Properties predicted by machine learning

[ML-G0W0 with spin-orbit coupling] Ba2SiAsP (P2_1/m): estimated energy gap = 0.84 eV
[ML-HSE06 hybrid DFT] Al2GeMoO8 (I-4): estimated energy gap = 3.51 eV